Estimated by a model fitted to DFT

4H-SiC (P6₃mc, No. 186), tellurium–palladium defect pair (Te_{C}–Pd_{C}) by ML-estimated HSE06 (remark: shallow levels aren't counted) -> (+/0) donor level below the conduction band 1.18 eV
rutile SnO₂, silicon–carbon defect pair (Si_{Sn}–C_{O}) by estimated HSE06 -> pairing energy (positive = bound) for Fermi level at the valence band maximum 1.41 eV